ML-r2SCAN gives a (210) slab of potassium chlorate(V) (KClO<sub>3</sub>) [#62] an IP of 6.98 eV.
ML-HSE06 gives a (001) slab of NbYNaLiO<sub>5</sub> [#129] (from the bulk band edges) an IP of 5.78 eV.